Values estimated by a neural network for known or invented materials

Task: estimate the ML-r²SCAN result for AlAg2O4 (I4_1/a).
Answer: estimated logarithmic volume derivative of the minimum direct bandgap -0.23 eV

Q: What does ML-r²SCAN give for Na2Zr3Al2Si4O18 (P-1)?
A: The estimated logarithmic volume derivative of the minimum direct bandgap is -3.53 eV.

Q: What does ML-r²SCAN+U give for La2CuRbO6 (P2_1/c)?
A: The estimated logarithmic volume derivative of the minimum direct bandgap is -0.33 eV.

Task: estimate the ML-r²SCAN result for BaPd(SO4)2 (R-3).
Answer: estimated logarithmic volume derivative of the minimum direct bandgap -0.42 eV

Task: estimate the ML-r²SCAN+rVV10 result for RbSbSe2 (P-1).
Answer: estimated logarithmic volume derivative of the minimum direct bandgap 0.79 eV

Task: estimate the ML-r²SCAN result for Ga2Ti2O7 (C2/m).
Answer: estimated logarithmic volume derivative of the minimum direct bandgap -2.94 eV

Task: estimate the ML-r²SCAN result for CsAc(SO4)2 (P2_1/m).
Answer: estimated logarithmic volume derivative of the minimum direct bandgap -4.26 eV

Task: estimate the ML-r²SCAN+rVV10 result for Ge5Te4S (P21/c).
Answer: estimated logarithmic volume derivative of the minimum direct bandgap 3.45 eV

Task: estimate the ML-r²SCAN result for Ni2Ti3O8 (C2/m).
Answer: estimated logarithmic volume derivative of the minimum direct bandgap 1.31 eV

Task: estimate the ML-r²SCAN+U result for FeV2O7 (P2_1).
Answer: estimated logarithmic volume derivative of the minimum direct bandgap -0.40 eV

Q: What does ML-r²SCAN give for Na2PdS2 (Cmc21)?
A: The estimated logarithmic volume derivative of the minimum direct bandgap is -1.01 eV.

Task: estimate the ML-r²SCAN+U result for AgW(PO4)2 (C2/m).
Answer: estimated logarithmic volume derivative of the minimum direct bandgap 0.69 eV

Task: estimate the ML-r²SCAN+U result for ZnMnIrO6 (P-31c).
Answer: estimated logarithmic volume derivative of the minimum direct bandgap 1.49 eV

Task: estimate the ML-r²SCAN result for Ga2(HPO3)3 (P63/m).
Answer: estimated logarithmic volume derivative of the minimum direct bandgap -3.17 eV

Task: estimate the ML-r²SCAN result for Hf3Ag2SCl3F9 (P1).
Answer: estimated logarithmic volume derivative of the minimum direct bandgap 0.35 eV

Q: What does ML-r²SCAN give for Be2Al2O5 (Cm)?
A: The estimated logarithmic volume derivative of the minimum direct bandgap is -9.12 eV.

Q: What does ML-r²SCAN give for SrSO4 (Cmce)?
A: The estimated logarithmic volume derivative of the minimum direct bandgap is -5.63 eV.

Task: estimate the ML-r²SCAN result for Zn6TcO8 (P-1).
Answer: estimated logarithmic volume derivative of the minimum direct bandgap -0.29 eV

Q: What does ML-r²SCAN+rVV10 give for SrLi2SnTe3S (P1)?
A: The estimated logarithmic volume derivative of the minimum direct bandgap is 1.46 eV.

Q: What does ML-r²SCAN+rVV10 give for Zn3SnO2F6 (P2/m)?
A: The estimated logarithmic volume derivative of the minimum direct bandgap is -1.72 eV.

Task: estimate the ML-r²SCAN+U result for CrSi2O5 (P-1).
Answer: estimated logarithmic volume derivative of the minimum direct bandgap 2.30 eV

Task: estimate the ML-r²SCAN+rVV10 result for LaTm8Ag7Se17 (P-1) (remark: 4f levels left out).
Answer: estimated logarithmic volume derivative of the minimum direct bandgap 1.50 eV

Task: estimate the ML-r²SCAN+rVV10 result for Sr3SeS2 (P-3m1).
Answer: estimated logarithmic volume derivative of the minimum direct bandgap 1.83 eV

Task: estimate the ML-r²SCAN+U result for Ca2MnO3 (Cc).
Answer: estimated logarithmic volume derivative of the minimum direct bandgap -1.06 eV